ML estimates for materials that may not exist (not calculations)

| compound | symmetry | system | theory | remark | result |
|---|---|---|---|---|---|
| AlGaSb (Al fraction 0.0625)/In0.0625Ga0.9375As0.125Sb0.875 heterojunction on a (001) InAs substrate | - | - | ML-HSE06 + SOC | this method failed a lab check | ΔEc (second layer relative to the first layer) -0.22 eV |
| GeSi23 | P4mm | - | ML-HSE06 | - | estimated electronic band gap 0.99 eV |
| NbS2–1L-GeS interface | - | - | ML-r²SCAN+rVV10 with HSE06 band edges | this method failed a lab check | Schottky barrier height for electrons 2.21 eV |
| InGaSb (In fraction 0.0625)/InAsP (P fraction 0.625) heterojunction on a (001) GaAs substrate | - | - | ML-HSE06 + SOC | this method failed a lab check | ΔEv (first layer relative to the second layer) 1.17 eV |
| Li4VBr6F | Cm | - | ML-HSE06 | - | high-frequency dielectric constant 3.26 |
| LiMgP | P4/nmm | temperature: 300 | ML-r²SCAN | - | Tr(κL)/3 of the isotopically pure material at 300 K (BTE, r2SCAN functional) 5.0 W/m·K |
| Ba2Nd8Ir5Cu3 (112) surface | I4/mmm | - | ML-PBEsol | - | workfunction 2.63 eV |
| MgTi3Rh4 | R-3m | - | ML-r²SCAN | - | plasma energy ħω_p 3.56 eV |
| Ba7Ru4S15Cl2 | R-3m | - | ML-r²SCAN | - | G 20.6 GPa |
| Si16Ge3Bi2W20S24 | Cmc2_1 | - | ML-r²SCAN | - | bulk modulus 74 GPa |
| amorphous Ca0.7Si0.3O1.11N0.12 on monolayer MoTe2 | - | - | ML-r²SCAN with hybrid band edges | a learned potential made the glass; this method failed a lab check | ΔEc (insulator relative to the semiconductor) 2.71 eV |
| Mn8Zn21Cd3Te4Se28 (010) surface | C2 | - | ML-r²SCAN | - | specific surface energy 0.41 J m⁻² |
| Na6As2W3Se16 (001) surface | I-42m | - | ML-r²SCAN+rVV10 | - | IP 5.48 eV |
| As42Si32Te26 glass | - | - | ML-r²SCAN | a learned potential made the glass | dielectric constant κ (static) 13.7 |
| Y9Sc7In6N5 | R3m | - | ML-PBEsol | - | electrical resistivity at 300 K 67 μΩ-cm |
| Mn3Y3Sb2O16 | P2/m | - | ML-r²SCAN+U | - | CBM effective mass 2.32 m₀ |
| 6H-SiC(000-1) covered by CuAl2 | - | - | ML-r²SCAN | - | interfacial energy γ 1.61 J m⁻² |
| LaMg2Ge2 | P-3m1 | neutral V_Mg, Mg-rich | ML-r²SCAN | - | E_form 1.75 eV |
| Li5Ti2V3N7 (0001) surface | R-3m | - | ML-PBEsol | - | workfunction 2.86 eV |
| AgScS2 | C2/m | - | ML-r²SCAN | - | CBM effective mass 0.82 m₀ |
| Zr2Pd4Pt2B | P4/mmm | - | ML-r²SCAN | - | estimated electronic band gap 0.00 eV |
| Zn0.5625Cd0.4375S0.6875Se0.3125/Al0.25Ga0.75As on ZnSe(001) | - | - | ML-HSE06 + SOC | this method failed a lab check | ΔEv (first layer relative to the second layer) -1.14 eV |
| HoSeBr | Pmmn | Cl_i | an ML model of the study of a defect (r²SCAN+rVV10, against HSE06's band edges) | further charges may be stable | E_f(defect) at EF = (EV + EC)/2 for the most favorable chemical potentials 1.35 eV |
| Ta6W5Hg2 | P31m | - | ML-r²SCAN, quasi-harmonic to first order | - | average linear CTE at 300 K (r2SCAN) 6.3 10⁻⁶/K |
| orthorhombic Au2O3(110) covered by tetragonal NdOCl(001) | - | - | ML-r²SCAN+rVV10 with HSE06 band edges | 4f levels left out | ΔEv (film relative to the substrate) -0.93 eV |
| amorphous Si57Al23P20 oxide | - | - | ML-r²SCAN | a learned potential made the glass | dielectric constant κ (static) 4.26 |
| La2ZnS4 | Cmce | - | ML-evGW0 | - | estimated electronic band gap 2.33 eV |
| ZnSCl2 (10-11) surface | R3 | - | ML-r²SCAN+rVV10 | - | IP 6.61 eV |
| Ga0.6Zr0.4O1.46N0.16/InGaSb2 interface | - | - | ML-r²SCAN with hybrid band edges | a learned potential made the glass; this method failed a lab check | ΔEc (insulator relative to the semiconductor) 1.89 eV |
| BL BiPSe3 | - | - | ML-r²SCAN+rVV10 | this method failed a lab check | interlayer separation energy 0.273 J m⁻² |
| NdScNi (211) surface | Pnma | - | ML-r²SCAN | - | specific surface energy 1.16 J m⁻² |
| Se64Si26S10 glass | - | - | an ML model of a learned potential | - | density ρ 3.03 g/cm3 |